Estimated by a model fitted to DFT

Compound	Theory	Separation work [J m⁻²]
orthorhombic ZrPtGe (100) on a monoclinic ZrTe<sub>3</sub> (10-1) substrate	surrogate r2SCAN+rVV10	3.03
tetragonal Ga<sub>2</sub>AsP (112) [zincblende (110)] on an orthorhombic Sr<sub>2</sub>Nb<sub>2</sub>O<sub>7</sub> (010) substrate	surrogate r2SCAN+rVV10	0.85
trigonal PtSe<sub>2</sub> (0001) on a rhombohedral Sb (01-15) substrate	surrogate r2SCAN+rVV10	0.28
PbFCl-type BaHBr (001) on a trigonal BaMg<sub>2</sub>P<sub>2</sub> (0001) substrate	surrogate r2SCAN+rVV10	0.26